Rough figures, taken from calculations and perturbed at random

approximate DFT-r2SCAN run on orthorhombic yttrium trifluoride, Sb_i diffusion, q=+3 finished: migration barrier (along [0 1 0]) = 1.36 eV